crystal & space group & system & method & remark & result \\
\hline
Li2MgHf2N4 & Pm & neutral N vacancy, N-rich & ML-r²SCAN & - & defect formation energy 4.23 eV \\
SrYMn8Fe9 & Cm, No. 8 & - & ML-r²SCAN & without LO-TO splitting & top optical phonon 306 cm-1 \\
(10-11) Fe2(GeO3)3 surface & P6_3/m, No. 176 & from the bulk band edges & ML-r2SCAN+U & - & ionization energy 7.66 eV \\
CsFe2Br6 & C2, No. 5 & - & ML-r2SCAN+U+rVV10 & - & mean electron mass 26.9 m_e \\
HfFe2 & P6_3/mmc, No. 194 & - & ML-r²SCAN & without LO-TO splitting & top optical phonon 338 cm-1 \\
Hg2CdZnS4 & Pmn2_1, No. 31 & - & ML-r2SCAN+rVV10 & - & shear modulus 17.6 GPa \\
Al2O3 with a crystalline Ta3Ni overlayer, with 4.5 O/nm² at the interface & - & - & ML-r²SCAN & a learned potential made the glass; this method failed a lab check & effective work function 4.09 eV \\
(0001) Sr3Ga2O6 surface & R3c, No. 161 & from the bulk band edges & ML-r2SCAN+U & - & ionization energy 4.91 eV \\
Pm2Cu2O5 & Pna2_1, No. 33 & - & ML-r²SCAN & - & hole mass 12.1 m_e \\
(100) KZn2H5 surface & Pnma, No. 62 & - & ML-r²SCAN & - & surface energy 0.19 J/m2 \\
K6Mg2BP & P1 & - & ML-r²SCAN & - & predicted band gap 0.00 eV \\
Pb(001) on ScPO4(100) (zircon structure) & - & - & ML-r2SCAN+rVV10 & this method failed a lab check & work of separation 0.35 J/m² \\
InTa7O19 & P-6c2, No. 188 & C at an interstitial site (C_i) & an ML model of the study of a defect (r2SCAN, against HSE06's band edges) & further charges may be stable & defect's formation energy in mid-gap, under the growth that favours it -1.77 eV \\
Ge (110) with a PdCu3 overlayer & - & - & ML-r2SCAN with HSE06 band edges & this method failed a lab check & electron barrier 0.56 eV \\
P-6m2 WC(10-10) on Pnma MoO3(100) & - & - & ML-r2SCAN+rVV10 with HSE06 band edges & this method failed a lab check & electron barrier 0.34 eV \\
AlAs/In0.8125Al0.1875As0.9375Sb0.0625 heterojunction on a (001) GaAs substrate & - & - & ML-HSE06 with spin–orbit coupling & this method failed a lab check & hole barrier from the first layer into the second -0.85 eV \\